Estimates for ideal, clean interfaces

According to ML-predicted r2SCAN+rVV10, Im-3m Ta(110)/C2/m Y<sub>2</sub>Si<sub>2</sub>O<sub>7</sub>(110) (remark: this method failed a lab check: work of separation) has a work of separation of 1.58 J/m².

According to ML-predicted r2SCAN+rVV10, P3<sub>1</sub>12 V<sub>6</sub>C<sub>5</sub>(0001)/P4/mmm FeNi(101) has a work of separation of 5.03 J/m².

At the ML-predicted r2SCAN+rVV10 level, I4<sub>1</sub>/amd Mg<sub>2</sub>NF(101)/C2/c LaNbO<sub>4</sub>(010) shows a work of separation of 0.95 J/m².

At the ML-predicted r2SCAN+rVV10 level, BaWO<sub>4</sub>(001) covered by Sr(001) (remark: this method failed a lab check: a work of adhesion's change between two substrates) shows a work of separation of 0.79 J/m².

According to ML-predicted r2SCAN+rVV10, Cmcm Hf<sub>3</sub>AlN(021)/Pm-3m Pd<sub>3</sub>Sn(110) has a work of separation of 4.18 J/m².

According to ML-predicted r2SCAN+rVV10, KBr(001) covered by Au(001) (remark: this method failed a lab check: a work of adhesion's change between two substrates) has a work of separation of 0.48 J/m².

According to ML-predicted r2SCAN+rVV10, P-42<sub>1</sub>m BaS<sub>3</sub>(100)/C2/c Y<sub>2</sub>GeO<sub>5</sub>(10-1) has a work of separation of 0.64 J/m².

According to ML-predicted r2SCAN+rVV10, Pm-3m LuMg(110)/Fm-3m RbF(100) (remark: this method failed a lab check: work of separation) has a work of separation of 0.55 J/m².